1. LiZnGaF6 [R3m]: ML-r2SCAN + spin-orbit coupling r2SCAN gap with the coupling 5.6 eV
2. KNa2AcBr6 [R3]: ML-r2SCAN + spin-orbit coupling r2SCAN gap with the coupling 5.1 eV
3. FrAgAsOF5 [I-4m2]: ML-r2SCAN + spin-orbit coupling r2SCAN gap with the coupling 2.6 eV
4. BaP6N12H4 [Fmm2]: ML-r2SCAN + spin-orbit coupling r2SCAN gap with the coupling 5.0 eV
5. CaAg2GeSe4 [I222]: ML-r2SCAN + spin-orbit coupling r2SCAN gap with the coupling 0.2 eV
6. Hg8H8Ag2N4O5Te [P-1]: ML-r2SCAN + spin-orbit coupling r2SCAN gap with the coupling 1.1 eV
7. Nd3LaS6 [R-3]: ML-r2SCAN + spin-orbit coupling (remark: 4f levels left out) r2SCAN gap with the coupling 2.9 eV
8. C16H10INO3 [P-1]: ML-r2SCAN + spin-orbit coupling r2SCAN gap with the coupling 2.1 eV
9. CsRbAg2Cl4 [P-3m1]: ML-r2SCAN + spin-orbit coupling r2SCAN gap with the coupling 2.9 eV
10. In3SCl7 [P3m1]: ML-r2SCAN + spin-orbit coupling r2SCAN gap with the coupling 3.4 eV
11. LaNaOS [P4/nmm]: ML-r2SCAN + spin-orbit coupling r2SCAN gap with the coupling 3.4 eV
12. Li4SrSb2 [P63mc]: ML-r2SCAN + spin-orbit coupling r2SCAN gap with the coupling 0.9 eV
13. C12Br2F10 [C2/c]: ML-r2SCAN + spin-orbit coupling r2SCAN gap with the coupling 3.6 eV
14. GdCoH6 [R-3m]: ML-r2SCAN + spin-orbit coupling r2SCAN gap with the coupling 1.8 eV
15. Fr3Li2H5 [Cmcm]: ML-r2SCAN + spin-orbit coupling r2SCAN gap with the coupling 3.1 eV
16. C19H13PO [P-1]: ML-r2SCAN + spin-orbit coupling r2SCAN gap with the coupling 3.1 eV